Neither calculated nor measured, every value below is a machine-learned model's estimate of what the named method would find. Some random noise has been added.

Question: For the vacancy-centred SeB3V cluster in germanium (remark: all defects neutral), what is the cumulative binding energy in estimated HSE06? Answer: 2.52 eV.
Our estimated HSE06 estimate of the pairing energy (isolated neutral defects minus neutral pair, positive if bound) for one Mn atom in an interstitial position directly beside an interstitial Ru atom in SiGe is 1.12 eV.
Next is the nearest-neighbour configuration of one Ti atom in an interstitial position and Sb on the Si sublattice in Si (Fd-3m) (remark: all defects neutral), where estimated HSE06 puts the defect-defect binding energy at 0.0 eV.
We report the estimated HSE06 vacancy-dopant cluster binding energy (amount by which the neutral cluster lies below all its isolated neutral parts) for a cluster of two Se and one C substituted next to a vacancy in germanium as 4.6 eV.
If you need the association energy (energy released on pairing, with all species neutral) for Re substituting for Ge in the first coordination shell of Ta occupying one Si site in SiGe, estimated HSE06 gives 2.1 eV.
For the interstitial detachment energy (cost of moving the added interstitial far from the cluster, all species neutral) for the complex formed when an interstitial Mo atom joins the Te4V complex in Ge (Fd-3m), the estimated HSE06 value is about 1.0 eV.
System: substitutional Ni on the Si site in the first coordination shell of a single F atom replacing Si in silicon; functional: estimated HSE06; pair binding energy (energy of the isolated neutral defects minus that of the neutral pair): 1.8 eV.
Estimated HSE06 | a cluster of one Sn and one Al substituted next to a vacancy in silicon | total neutral-cluster binding energy | 2.3 eV
